magnesium titanium trioxide [R-3], lithium dopant on a magnesium site (LiMg), under the most favorable growth conditions for the defect
functional: ML-r²SCAN with HSE06 band edges
remark: further charges may be stable
defect formation energy at mid-gap: 0.33 eV

ordered CaTe0.875Se0.125 [R3m], interstitial hydrogen (H_i), under the most favorable growth conditions for the defect
functional: ML-r²SCAN+rVV10 with HSE06 band edges
remark: further charges may be stable
defect formation energy at mid-gap: 1.53 eV

Nb2B4Se13 [P2_12_12_1], antimony dopant on a selenium site (SbSe), under the most favorable growth conditions for the defect
functional: ML-r²SCAN with HSE06 band edges
remark: further charges may be stable
defect formation energy at mid-gap: 1.95 eV

ordered Cd0.5Zn0.5S [Pna2_1], molybdenum dopant on a zinc site (MoZn)
functional: an ML model of the study of a defect (r²SCAN, against HSE06's band edges, with one trapped carrier's self-interaction removed)
remark: further charges may be stable
defect formation energy for a midgap Fermi level, minimized over the allowed atomic chemical potentials: 1.77 eV

AgIn3As2Te2 [P-4m2], vacancy on the indium sublattice (VIn), under the most favorable growth conditions for the defect
functional: ML-r²SCAN+rVV10 with HSE06 band edges
remark: further charges may be stable
defect formation energy at mid-gap: 2.38 eV

NaInSb2S6 [C2/m], tin dopant on an antimony site (SnSb), under the most favorable growth conditions for the defect
functional: ML-r²SCAN+rVV10 with HSE06 band edges
remark: further charges may be stable
defect formation energy at mid-gap: 0.39 eV

MgC20N2F28 [P-1], silver dopant on a carbon site (AgC)
functional: an ML model of the study of a defect (r²SCAN+rVV10, against HSE06's band edges)
remark: further charges may be stable
defect formation energy for a midgap Fermi level, minimized over the allowed atomic chemical potentials: 3.01 eV

Sr(SbF6)F [P-1], zinc dopant on a strontium site (ZnSr), under the most favorable growth conditions for the defect
functional: ML-r²SCAN with HSE06 band edges
remark: further charges may be stable
defect formation energy at mid-gap: 1.06 eV

BiMgPO5 [P21/c], Mg vacancy, in the growth that favours it most
functional: ML-r²SCAN with HSE06 band edges
remark: further charges may be stable
defect formation energy at mid-gap: 1.32 eV

BaSe2S [Cmm2], vanadium dopant on a barium site, under the most favorable growth conditions for the defect
functional: ML-r²SCAN with HSE06 band edges
remark: further charges may be stable
defect formation energy at mid-gap: 2.14 eV

plumbous oxide [Pbcm], barium dopant on a lead site (BaPb), under the most favorable growth conditions for the defect
functional: ML-r²SCAN+rVV10 with HSE06 band edges
remark: further charges may be stable
defect formation energy at mid-gap: 0.75 eV

YInO3 [P63cm], Mg on In's site
functional: an ML model of the study of a defect (r²SCAN, against HSE06's band edges)
remark: further charges may be stable
defect formation energy for a midgap Fermi level, minimized over the allowed atomic chemical potentials: 0.78 eV

indium monoiodide [Cmcm], interstitial hydrogen (H_i)
functional: an ML model of the study of a defect (r²SCAN, against HSE06's band edges, with one trapped carrier's self-interaction removed)
remark: further charges may be stable
defect formation energy for a midgap Fermi level, minimized over the allowed atomic chemical potentials: 1.69 eV

tantalum oxide nitride [P2_1/c], interstitial hydrogen (H_i)
functional: an ML model of the study of a defect (r²SCAN, against HSE06's band edges)
remark: further charges may be stable
defect formation energy for a midgap Fermi level, minimized over the allowed atomic chemical potentials: 0.73 eV

EuScGe2O7 [C2], vacancy on the germanium sublattice (VGe), under the most favorable growth conditions for the defect
functional: ML-r²SCAN with HSE06 band edges
remark: further charges may be stable
defect formation energy at mid-gap: 5.04 eV

ordered Ba0.5Sr0.5Mg2As2 [P-3m1], vacancy on the strontium sublattice (VSr), under the most favorable growth conditions for the defect
functional: ML-r²SCAN+rVV10 with HSE06 band edges
remark: further charges may be stable
defect formation energy at mid-gap: 1.53 eV